Formula & Symmetry & Functional & T$_{vis}$ of a 10 nm film [%] \\
\hline
HfPdAl2Si & I4mm & ML-DFT (r2SCAN) & 19.3 \\
TaYGe & P$\bar{6}$m2, #187 & ML-DFT (r2SCAN) & 24.3 \\
Ni$_{2}$Fe$_{3}$Mn$_{3}$Zr$_{4}$ & P$\bar{6}$m2, #187 & ML-DFT (r2SCAN) & 19.5 \\
W$_{4}$Co$_{5}$Sc$_{4}$N$_{5}$ & Aem2, #39 & ML-DFT (r2SCAN) & 21.8 \\
Ir$_{6}$MoMg & P4/mmm, #123 & ML-DFT (r2SCAN) & 7.77 \\
Ac$_{8}$GeSe$_{4}$S$_{3}$ & R$\bar{3}$m, #166 & ML-DFT (r2SCAN) & 71.4 \\
BiY$_{6}$P$_{2}$Te$_{3}$ & Pba2, #32 & ML-r2SCAN+rVV10 & 52.7 \\
ZnPtZr & P$\bar{6}$2m, #189 & ML-DFT (r2SCAN) & 18.5 \\
Pt$_{2}$PdIr & R$\bar{3}$m, #166 & ML-DFT (r2SCAN) & 14.9 \\
CrPd2 & Pnma & ML-DFT (r2SCAN) & 23.7 \\
CoZr$_{4}$H$_{3}$ & P4/mmm, #123 & ML-DFT (r2SCAN) & 26.3 \\
Zn$_{3}$Sc$_{2}$Ba$_{2}$ & P$\bar{1}$, #2 & ML-DFT (r2SCAN) & 33.5 \\
TlAuCa & Pnma, #62 & ML-DFT (r2SCAN) & 26.8 \\
PtSc$_{2}$As$_{2}$ & P$\bar{6}$, #174 & ML-DFT (r2SCAN) & 25.7 \\
La3Au2Pt7 & R-3m & ML-DFT (r2SCAN) & 20.4 \\
InRuTa & P$\bar{6}$2m, #189 & ML-DFT (r2SCAN) & 14.2 \\